# Approximate values from a learned model

Crystal & Space group & Functional & Remark & Result \\
\hline
melt-quenched amorphous La–Si–O–N (21.8 at.% La, 17.2 at.% Si, 48.8 at.% O and 12.2 at.% N) & - & ML-DFT-r2SCAN & a learned potential made the glass & estimated electronic gap counting tail states 3.4 eV \\
monoclinic YC3N5 & P2_1/c & ML-DFT-r2SCAN & - & estimated electronic band gap 2.6 eV \\
Zr7C2Pd3 & Cmmm & ML-DFT-r2SCAN & - & formation energy per atom -0.7 eV atom⁻¹ \\
amorphous W35Hf33Ni18Si14 oxynitride with 39% N & - & ML-DFT-r2SCAN & a learned potential made the glass & zero-frequency dielectric constant 17 \\